Neural-network predictions for real and hypothetical materials.

Formula  Space group  Method  Plasma frequency [eV]
Sc6Rh8Pb3  P4/mmm  ML-DFT-r2SCAN  3.00
In2SbPtSe5  P-4m2  ML-DFT-r2SCAN  2.39
Ti8Pt5Be11  Pmm2  ML-DFT-r2SCAN  2.69
Os4RhNi  C2/m  ML-DFT-r2SCAN  5.40
LiPu2Br8  C2/m  ML-r²SCAN+rVV10  0.49
BaGa2Si4  Fddd  ML-DFT-r2SCAN  2.58
Lu6AgZn  I4/mmm  ML-DFT-r2SCAN  2.62
Ti3Al  Pmmn  ML-DFT-r2SCAN  2.18